Learned estimates of DFT results for possibly hypothetical materials.

We ran ML-r²SCAN+rVV10 on MnGa$_6$GeTe$_{12}$ (R$\bar{3}$) and found that its hole eff. mass is 1.3 mₑ.
We ran ML-r²SCAN+rVV10 on Rb$_2$CaCdCl$_6$ (rubidium calcium cadmium chloride) (Fm$\bar{3}$m) and found that its hole eff. mass is 1.9 mₑ.
When Co4La3O12Tm (P-1) is calculated with ML-r²SCAN, the hole eff. mass is 2.7 mₑ.
When TiZn2GaP3O13 (P-1) is calculated with ML-r²SCAN, the hole eff. mass is 5 mₑ.
When Rb$_{20}$Pu$_3$U$_2$O$_{25}$ (rubidium plutonium uranium oxide) (P2$_1$/c) is calculated with ML-r²SCAN+U, the hole eff. mass is 22 mₑ.
We ran ML-r²SCAN on C$_3$H$_{10}$N$_2$O$_5$ (Pna2$_1$) and found that its hole eff. mass is 13 mₑ.
When Cu(H$_2$TaO$_2$)$_2$ (P2$_1$/c) is calculated with ML-r²SCAN+rVV10, the hole eff. mass is 4 mₑ.
When C$_{17}$F$_{11}$MoO (P$\bar{1}$) is calculated with ML-r²SCAN+rVV10, the hole eff. mass is 15 mₑ.
We ran ML-r²SCAN on LiPTeO$_5$ (Pccm) and found that its hole eff. mass is 2.4 mₑ.
We ran an ML model of a calculation of effective masses (r²SCAN on HSE06's structure, without spin-orbit coupling) on Zn$_2$SnSiP$_4$ (I$\bar{4}$) and found that its direction-averaged hole mass is 0.5 mₑ.
We ran ML-r²SCAN on KNa3Au2P2 (Pm) and found that its hole eff. mass is 0.8 mₑ.
When PtCa2OsC6 (I-4) is calculated with ML-r²SCAN, the hole eff. mass is 1.1 mₑ.